Rough figures, taken from calculations and perturbed at random

1. α-Al2O3, La on Al's site next to a vacancy of Al: approximate HSE06 (remark: La_Al–v_Al(+2) can rearrange into a lower defect; the host may rearrange around La_Al–v_Al(+2); La_Al–v_Al(0) can rearrange into a lower defect; the host may rearrange around La_Al–v_Al(0); La_Al–v_Al can rearrange into a lower defect) transition level above valence band (+2/0) 0.69 eV
2. SiC (space group P63mc), interstitial iron diffusion, 4H, charge 0, unpaired electrons: 2: approximate r2SCAN activation energy for migration (within the (0 0 1) plane) 1.69 eV
3. monoclinic HfO2 (space group P21/c), Lu_Hf-Mg_Hf pair: approximate HSE06 (remark: the host may rearrange around Lu_Hf–Mg_Hf(0); the host may rearrange around Lu_Hf–Mg_Hf(-1)) (0/-1) level measured from the valence band maximum 1.27 eV
4. α-quartz SiO2 (space group P3221), single Zr atom replacing Si as a nearest neighbour of K at an interstitial site: approximate HSE06 (remark: the host may rearrange around Zr_Si–K_i(-1); Zr_Si–K_i(-1) may not be converged) thermodynamic +1/-1 level above the valence band 6.36 eV